Estimated by a model fitted to DFT

- SiC (F-43m), Mo migration by the vacancy mechanism, 3C, on C's site, paired with a vacancy of C, charge 0: surrogate r2SCAN migration barrier 4.78 eV